Estimates only: a machine-learned model predicted what each named method would give, and no value below is a calculation or measurement. Some random noise has been added.

Evaluating the neutral-pair binding energy (positive when the pair is more stable than its separate neutral parts) for In substituting for Ge in the first coordination shell of the Ru-on-Ge substitution in SiGe, ordered as zinc blende (the real alloy is random) with estimated HSE06 gives about 0.5 eV.
If estimated HSE06 is used for the Sr_Ge substitutional defect adjacent to a single Cd atom replacing Si in SiGe, ordered as zinc blende (the real alloy is random), the resulting association energy (energy released on pairing, with all species neutral) is 1.6 eV.
The estimated HSE06 functional places the sequential binding energy (energy with which the preformed neutral cluster holds one further neutral interstitial) for interstitial Mo bound to the dopant-decorated vacancy S4V in silicon at 0.3 eV.
The table lists the estimated HSE06 neutral complex binding energy for the 1NN complex of one Be atom in place of a host Si atom with S occupying one Si site in SiGe, ordered as zinc blende (the real alloy is random) as 1.9 eV.
Checked the estimated HSE06 binding energy (separated minus paired, all defects neutral) for substitutional Te and a vacancy on the Ge sublattice on neighbouring sites in Ge (Fd-3m) and got about 2.0 eV.
What does estimated HSE06 give for the binding energy of Y on the Ge sublattice and a single Sn atom replacing Ge on neighbouring sites in SiGe (F-43m) (remark: all defects neutral)? about 0.2 eV.
Note on the H_Ge substitutional defect paired with a single Hf atom replacing Ge at nearest-neighbour distance in SiGe, ordered as zinc blende (the real alloy is random): defect binding energy (pair and separate parts all uncharged, positive means bound) with estimated HSE06 is 2.26 eV.
Note that the estimated HSE06 cluster binding energy (isolated neutral vacancy and dopants minus the neutral cluster) for the vacancy-centred Sb2AlV cluster in silicon is 4.6 eV.
Q: What is the estimated HSE06 binding energy (drop in energy from two distant neutral defects to one neutral pair) for SiGe with F occupying one Ge site sitting right next to Ba at a site normally held by Ge? A: 3.3 eV.
The value we adopt for the estimated HSE06 pairwise binding energy of the 1NN complex of a vacancy with interstitial Cu in silicon (remark: all defects neutral) is 3.26 eV.
Going by estimated HSE06, the binding energy (neutral pair relative to its separate neutral parts, positive if bound) for interstitial Hf with an interstitial Ti atom as its nearest neighbour in silicon should be 0.9 eV.
Our estimated HSE06 estimate of the interstitial trapping energy for the defect in germanium made by adding interstitial Mn to a monovacancy with three Al substituted in its first shell (remark: all defects neutral) is about 3.0 eV.
The predicted pair binding energy for O on the Si sublattice next to Na at an interstitial site in SiGe, ordered as zinc blende (the real alloy is random) (remark: all defects neutral), using estimated HSE06, is 1.8 eV.
We report the estimated HSE06 defect-defect binding energy for interstitial F with a single S interstitial as its nearest neighbour in germanium (remark: all defects neutral) as about 1.3 eV.
